ML-r2SCAN+U predicts that Ruddlesden-Popper Sr₃Co₂O₇ has a C_abs/V of a small sphere in water (400–700 nm) of 25.6 μm²/μm³.